a Sn(100) coating on Ta3N5(110) was studied in ML-r2SCAN+rVV10 with HSE06 band edges, where its Ec − EF at the interface equals 0.25 eV. Within ML-r2SCAN+rVV10 with HSE06 band edges, a CoAl(110) coating on AlF3(01−12) is found to have an Ec − EF at the interface of 2.27 eV.